# Machine-learning estimates for real and hypothetical materials

Sr6Sc2AsPO6 (P6_3/mmc) was studied in ML-r2SCAN shifted to the HSE06 gap, where its refractive index at 589 nm equals 2.55.
Within ML-r2SCAN shifted to the HSE06 gap, Sb3AlO6 (Cmc2_1) is found to have a refractive index at 589 nm of 2.11.
NaMgBr3 (R-3) was studied in ML-r2SCAN+rVV10 shifted to the HSE06 gap, where its refractive index at 589 nm equals 1.81.
Ca3V2O8 (calcium orthovanadate) (R-3m) was studied in ML-r2SCAN shifted to the HSE06 gap, where its refractive index at 589 nm equals 2.05.